# ML estimates (not calculations)

* CdS4Sb4Se in R3m: ML-r2SCAN+rVV10 cohesive energy with SOC 3.00 eV per atom
* CuGa5P8 in P-42m: ML-r2SCAN+rVV10 phonon free energy F$_{ph}$(200 K) 30.4 meV/atom
* IrS$_{36}$W$_{17}$ in P1: ML-r2SCAN+rVV10 largest atomic magnetic moment 0.343 μ_B
* Al$_6$Co$_2$Cu$_{11}$La$_5$Sn$_2$ in P2/c: ML-r²SCAN absorption cross section per unit volume of a small sphere in water from 400 to 700 nm 19.4 μm²/μm³